We used a machine-learned model to estimate what the named method would give for every value below; these are not calculations or measurements. Some random noise has been added.

The binding energy of the added interstitial for the dopant-decorated vacancy S4V in Ge after capturing an extra Na atom between lattice sites (remark: all defects neutral), according to ML-estimated HSE06, is about 2.42 eV.
For a system consisting of the Al(001)/C40-type TaSi2(0001) stack with H at a coverage of 2/3 ML between the layers (remark: not checked against measurements), the ML-estimated r2SCAN film-substrate work of separation (including relaxation, with the impurity remaining on the surface where it is more stable) is 1.5 J/m2.
Next is C substituting for Al directly beside one Bi atom in place of a host As atom in zinc-blende AlAs, where ML-estimated HSE06 puts the pair binding strength (energy by which the neutral pair lies below its separate neutral constituents) at about 1.3 eV.
The ML-estimated r2SCAN+rVV10 prediction for the work of separation (relaxed, with the impurity staying on whichever surface gives the lower energy) of an overlayer of Pd(001) on Pd-ended PdCoO2(0001) (delafossite structure) with 8.5e14 atoms/cm² of N at the buried interface (remark: this method has passed no lab check, and failed one on pairs that react) is 2.83 J/m².
This section concerns substitutional Zn located at the SiGe(001)/Au (fcc) boundary (remark: an idealized interface), whose interfacial segregation energy (energy at the preferred interface site, taking the semiconductor interior as zero) in ML-estimated r2SCAN is -0.82 eV.
The binding energy (energy released when two neutral defects form a neutral pair) that ML-estimated HSE06 assigns to a defect pair in SiC (F-43m) with an empty Si lattice site next to Sb occupying one C site is 7.7 eV.
Based on ML-estimated HSE06, the defect-pair binding energy (all species neutral, positive for attraction) for one Mg atom in place of a host Ge atom and Na substituting for Ge side by side in SiGe (F-43m) is estimated at 1.27 eV.
Modelling an adsorbed N atom paired with Te occupying one S site at nearest-neighbour distance in monolayer MoS2 with ML-estimated HSE06, one finds that the neutral-pair binding energy (positive when the pair is more stable than its separate neutral parts) is about -0.3 eV.
If ML-estimated r2SCAN is used for an extra vanadium atom between lattice sites placed at the Nb3Ir-on-Si(111) interface (remark: an idealized interface), the resulting segregation energy (best interface site versus semiconductor bulk, negative values favour pile-up) is -2.6 eV.
This section concerns one H atom in an interstitial position trapped by the vacancy-centred Te2V cluster in Ge (Fd-3m), whose trapping energy (energy released when the neutral cluster binds one more neutral interstitial) in ML-estimated HSE06 is about 2.0 eV.
